Crystal, Space group, Method, ΔH_f [eV per atom]
Na2Au2Ti3Te6, R-3m, ML-r2SCAN, -0.73
Bi4 In2 Sr3, Pnnm, ML-r²SCAN+rVV10, -0.76
Cs1 Fr1 Pt1 Sb2, Cmcm, ML-r²SCAN+rVV10, -0.59
Ba1 Co1 In1 Pb1 Pd1, P4/nmm, ML-r2SCAN, -0.32
Cs2Ba2SrO4, R3m, ML-r²SCAN+rVV10, -2.25
BaCaRe2P7, Cmcm, ML-r2SCAN, -0.66
SrY3Al12Ga3Au3, Fmmm, ML-r2SCAN, -0.49
In1 Ir2 Nb2 Sb1, I4̄2d, ML-r2SCAN, -0.59
LaVMoPdAu3, P4/mmm, ML-r2SCAN, -0.35
ZnCr2Ag4O6, P2/c, ML-r2SCAN, -1.34
Fe1 Rh3 Sc4, P4/mmm, ML-r2SCAN, -0.77
Cs2Rb2Al7Si7Te2, P1, ML-r²SCAN+rVV10, -0.28
Ca3Rh8B6, Fmmm, ML-r2SCAN, -0.69
Ge1 Sr1 Zn1, P6̄m2, ML-r2SCAN, -0.59
Al1 Ir4 Sc1, P6₃mc, ML-r2SCAN, -0.65
Mn1 Rh2 Sc1, P4/mmm, ML-r2SCAN, -0.79
Ba1 Pd3 Si5, C2, ML-r2SCAN, -0.46
Ba2 Cs1 Ga1 O4, P4/mmm, ML-r2SCAN, -2.33
Li3 S6 Sc2 Ti1, C2/m, ML-r2SCAN, -1.88
Ca2 In1 Zn7, Aea2, ML-PBEsol, -0.24
Rh11 Zn1, P2/m, ML-r2SCAN, -0.04
Pd2 Si1, P2₁/c, ML-r2SCAN, -0.66
Ca2 La1 Te1, Cmcm, ML-r2SCAN, -0.92
Ge2 La1 Pd1, Immm, ML-r2SCAN, -0.87